RuO2 on 4H-SiC(000-1) / ML-r2SCAN with HSE06 band edges (remark: this method failed a lab check) / n-type SBH: 1.96 eV
ZrRu/AlGaAs2(001) interface / ML-r2SCAN with HSE06 band edges (remark: this method failed a lab check) / n-type SBH: 0.77 eV
MgY on Si(111), with segregated Sb / ML-r2SCAN with HSE06 band edges (remark: this method failed a lab check) / n-type SBH: 0.28 eV
ScRu/Si(100) interface / ML-r2SCAN with HSE06 band edges (remark: this method failed a lab check) / n-type SBH: 0.24 eV
Pd2As/diamond(110) interface / ML-r2SCAN with HSE06 band edges (remark: this method failed a lab check) / n-type SBH: 4.04 eV
Ta5Sb4 on 3C-SiC(110) / ML-r2SCAN with HSE06 band edges (remark: this method failed a lab check) / n-type SBH: 0.45 eV
HfC/3C-SiC(100) interface / ML-r2SCAN with HSE06 band edges (remark: this method failed a lab check) / n-type SBH: 0.16 eV
Li/AlGaN2(0001) interface / ML-r2SCAN with HSE06 band edges (remark: this method failed a lab check) / n-type SBH: 0.71 eV
In/α-Ga2O3(0001) interface / ML-r2SCAN with HSE06 band edges (remark: this method failed a lab check) / n-type SBH: 1.30 eV
ScRu/ZnO(000-1) interface / ML-r2SCAN with HSE06 band edges (remark: this method failed a lab check) / n-type SBH: -0.09 eV
TaPt3/In2AsP(001) interface / ML-r2SCAN with HSE06 band edges (remark: this method failed a lab check) / n-type SBH: 0.05 eV
LaS/H-terminated diamond(100) interface / ML-r2SCAN with HSE06 band edges (remark: this method failed a lab check) / n-type SBH: 3.90 eV